compound & symmetry & case & functional & remark & result \\
\hline
Zn0.25Cd0.75S0.5Se0.5/Si0.75Ge0.125Sn0.125 on GaAs(110) & - & - & ML-HSE06 + spin-orbit coupling & this method failed a lab check & electron barrier from the first layer into the second 0.3 eV \\
a-Zr0.84Ti0.16O2 & - & - & ML-r2SCAN & a learned potential made the glass & static dielectric constant 25 \\
CaZr15O31 & P1 & - & ML-r2SCAN & without LO-TO splitting & top optical phonon 771 cm⁻¹ \\
CaAuAs & P63/mmc, hexagonal & Ca vacancy (Va(Ca)) diffusion, path: the easiest & ML-r²SCAN+rVV10 on a learned potential's paths & - & migration barrier 1.8 eV \\
iron(110) bonded to zircon-structured zirconium silicate (101) & - & - & ML-r²SCAN+rVV10 & this method failed a lab check & work of separation 1.6 J/m² \\
BeTa on alumina, with 2 interfacial O atoms per nm² & - & - & ML-r2SCAN & a learned potential made the glass; this method failed a lab check & effective work function 3.9 eV \\
magnesium cyanamide (01-12) [R-3m] with a Cu3Sn(100) [Pmmn] overlayer, coincidence cell 2 & - & - & ML-r²SCAN+rVV10 with HSE06 band edges & this method failed a lab check & electron barrier 2.9 eV \\
Ra8Mn9Tl4B3O30 & Amm2, orthorhombic & - & ML-r²SCAN+U & - & hole mass 5 m_e \\
MgVAsO6 & P-31c, trigonal & - & ML-r2SCAN & - & mean electron mass 1.1 electron masses \\
Mo(110) on Pt2Si(112) (ThH2 structure) & - & - & ML-r²SCAN+rVV10 & this method failed a lab check & work of separation 4.2 J/m² \\
Mn4Be5Cr3C3 & P-62m & (0001) surface & ML-r2SCAN & - & work function 4.4 eV \\
largely disordered Pb3Ti on amorphous HfO2 & - & - & ML-r2SCAN & a learned potential made the glass; this method failed a lab check & effective work function 3.8 eV \\